Learned estimates of DFT results for real and hypothetical materials:

- FeV(As2O7)2 in P1: ML-HSE optical dielectric constant 3.7
- AgInGe2O6 in C2/c: ML-HSE06, on the structure from r2SCAN+U optical dielectric constant 3.5
- Ba2TiSe5 in Ima2: ML-HSE optical dielectric constant 6.8
- Sc2AgF7 in R-3m: ML-HSE optical dielectric constant 2.3
- K2BiNpO6 in Fm-3m: ML-r²SCAN electronic dielectric permittivity εel (r2SCAN meta-GGA) 5.7
- FrHF2 in I4/mcm: ML-r²SCAN electronic dielectric permittivity εel (r2SCAN meta-GGA) 2.1
- BiAsO3 in Pc: ML-r²SCAN electronic dielectric permittivity εel (r2SCAN meta-GGA) 4.8
- Ca3Mg2Ge2WO12 in I41/acd: ML-r²SCAN optical dielectric constant 3.5
- Sb3As3O8F2 in Imm2: ML-HSE optical dielectric constant 3.3
- ordered Cd0.5Zn0.5SiAs2 in I-4: ML-HSE06, on the structure from r2SCAN ε∞ (HSE06) 10
- MgRu2Te5 in Pmn21: ML-HSE optical dielectric constant 14
- ordered FrRb1.5K0.5TaO4 in R3: ML-r²SCAN optical dielectric constant 2.7
- PbFeO(InO3) in Pnma: ML-r2SCAN+U and HSE06 optical dielectric constant 5.1
- MgIn2SiP4 in I-42m: ML-r²SCAN electronic dielectric permittivity εel (r2SCAN meta-GGA) 9
- Cs3K3HgF8 in R-3m: ML-HSE optical dielectric constant 2.1
- GeSe in Cmc21: ML-HSE06, on the structure from r2SCAN+rVV10 ε∞ (HSE06) 12
- Sr2SeS in P4/nmm: ML-r²SCAN optical dielectric constant 4.5
- Ba2PtTiO6 in P-1: ML-r2SCAN and r2SCAN+rVV10 optical dielectric constant 6.0
- CaCu(SeO3)2 in Aea2: ML-HSE optical dielectric constant 3.3
- Ba2NF in R-3m: ML-HSE optical dielectric constant 4.5
- Zr2Ga12O15F10 in C2/m: ML-HSE optical dielectric constant 3.3
- NiIn3O6 in Pa-3: ML-r²SCAN electronic dielectric permittivity εel (r2SCAN meta-GGA) 5.9
- ordered AgGa0.5In0.5Se2 in I-4: ML-r²SCAN electronic dielectric permittivity εel (r2SCAN meta-GGA) 8
- RaCdSiSe4 in Ama2: ML-r²SCAN optical dielectric constant 5.2
- SrAcFeTaO6 in P1: ML-HSE optical dielectric constant 4.3
- KCdFeS3 in C2/c: ML-HSE optical dielectric constant 5.0
- BaSrGa2Se5 in P63/m: ML-r²SCAN electronic dielectric permittivity εel (r2SCAN meta-GGA) 5.6
- NaAgTa2O6 in R3: ML-HSE optical dielectric constant 4.7
- CaZnO2 in C2: ML-HSE optical dielectric constant 3.3
- Cs9PaAg14I11Cl16 in P21/m: ML-r2SCAN and r2SCAN+rVV10 optical dielectric constant 3.6
- CsNaAc2AlH4N5 in Cm: ML-r²SCAN electronic dielectric permittivity εel (r2SCAN meta-GGA) 4.5
- Ag2FeGaO4 in P-3m1: ML-HSE optical dielectric constant 5.6